# Values estimated by a neural network for real and hypothetical materials (not first-principles results)

ML-r2SCAN+rVV10 with HSE06 band edges run on Ag(111)/Ca-terminated orthorhombic perovskite-structured CaSnO3(010) finished: Schottky barrier height for electrons = 1.08 eV
ML-r2SCAN+rVV10 with HSE06 band edges run on CuPd(110) on MgO(110) (rock salt structure) finished: Schottky barrier height for electrons = 3.47 eV
ML-r2SCAN+rVV10 with HSE06 band edges run on Ni(111) on CuAlO2(01−12) (delafossite structure) finished: Schottky barrier height for electrons = 1.84 eV
ML-r2SCAN+rVV10 with HSE06 band edges run on Cu3Au(111)/scheelite-structured CaMoO4(001) finished: Schottky barrier height for electrons = 0.68 eV
ML-r2SCAN+rVV10 with HSE06 band edges run on Au(111)/orthorhombic perovskite-structured CaZrO3(001) finished: Schottky barrier height for electrons = 2.66 eV
ML-r2SCAN+rVV10 with HSE06 band edges run on Ga(010) on CaZrO3(001) (orthorhombic perovskite structure) finished: Schottky barrier height for electrons = 1.61 eV
ML-r2SCAN+rVV10 with HSE06 band edges run on Cd(0001)/orthorhombic perovskite-structured NaTaO3(120) finished: Schottky barrier height for electrons = -0.10 eV
ML-r2SCAN+rVV10 with HSE06 band edges run on Sr(111)/wurtzite-structured BeO(10−10) finished: Schottky barrier height for electrons = 3.74 eV
ML-r2SCAN+rVV10 with HSE06 band edges run on Re(0001)/Al-terminated γ-LiAlO2-structured LiAlO2(101) finished: Schottky barrier height for electrons = 3.18 eV
ML-r2SCAN+rVV10 with HSE06 band edges run on Ir(111)/rock salt-structured NaF(001) finished: Schottky barrier height for electrons = 5.04 eV
ML-r2SCAN+rVV10 with HSE06 band edges run on Rh(111)/C(110) (diamond type) finished: Schottky barrier height for electrons = 4.16 eV
ML-r2SCAN+rVV10 with HSE06 band edges run on Os(0001) on ZnF2(110) (rutile structure) finished: Schottky barrier height for electrons = 1.96 eV